Properties predicted by machine learning for materials that may not exist

With ML-r2SCAN+rVV10, we obtain for O2H10N2Br2 (C2/m) a hole eff. mass of 3 m0.
Calculations on the (001) surface of Tl2HgSe2 (Amm2) with ML-r2SCAN+rVV10 yield a valence band maximum below the vacuum level of 4.3 eV.